Estimated by a model fitted to DFT

- TaB(111) with a CoPt(101) overlayer: ML-r2SCAN+rVV10 ideal work of separation 4.38 J m⁻²
- R32 Ni3Se2(11-20) on Pnma Sb2Se3(100): ML-r2SCAN+rVV10 (remark: this method failed a lab check: work of separation) ideal work of separation 1.55 J m⁻²
- HgCdTe2(112) [zincblende (110)] with a cubic GaN(110) overlayer: ML-r2SCAN+rVV10 ideal work of separation 0.86 J m⁻²
- Nb2AlC(0001) with a Ta2Si(211) overlayer: ML-r2SCAN+rVV10 ideal work of separation 5.01 J m⁻²
- Au(100) with a Pt(100) overlayer: ML-r2SCAN+rVV10 ideal work of separation 3.38 J m⁻²
- ZrS(001) with a Ta2Si(112) overlayer: ML-r2SCAN+rVV10 ideal work of separation 1.92 J m⁻²
- AuZn(111) with a PrCd(110) overlayer: ML-r2SCAN+rVV10 ideal work of separation 2.45 J m⁻²
- GeAsSe(001) with a MgGeN2(100) overlayer: ML-r2SCAN+rVV10 ideal work of separation 0.46 J m⁻²
- ZrB12(110) with an Ir(111) overlayer: ML-r2SCAN+rVV10 ideal work of separation 5.77 J m⁻²
- orthorhombic CaSnO3(010) with a GaAs(110) overlayer: ML-r2SCAN+rVV10 ideal work of separation 0.92 J m⁻²
- Cr3C(001) with a TaAs2(20-1) overlayer: ML-r2SCAN+rVV10 ideal work of separation 4.08 J m⁻²
- La(001) coating on Sc-terminated ScB2(11−21): ML-r2SCAN+rVV10 (remark: this method has passed no lab check, and failed one on pairs that react) ideal work of separation 1.88 J m⁻²
- P63/mmc Ti2AlN(0001) on Pm-3m ErMg(100): ML-r2SCAN+rVV10 ideal work of separation 3.02 J m⁻²
- Na2S(110) with a FePt(001) overlayer: ML-r2SCAN+rVV10 (remark: this method failed a lab check: work of separation) ideal work of separation 1.45 J m⁻²
- P-1 Nb2Se9(010) on P4/nmm BaZrN2(001): ML-r2SCAN+rVV10 ideal work of separation 0.69 J m⁻²
- SrCaSi(001) with an AlN(11-20) overlayer: ML-r2SCAN+rVV10 ideal work of separation 1.09 J m⁻²